Values estimated by a neural network

ML-hybrid DFT (HSE06) run on Ba3P3N7 (space group P2/c), Ba vacancy (remark: further charges may be stable) finished: ε(+/0) − E_v = 0.11 eV